Machine-learning estimates, not calculations

Within surrogate r2SCAN+rVV10, D0a Cu3Al(001) on top of cubic Laves phase NdMg2(111) is found to have a work per unit area to separate the interface into two free surfaces of 2.41 J/m^2.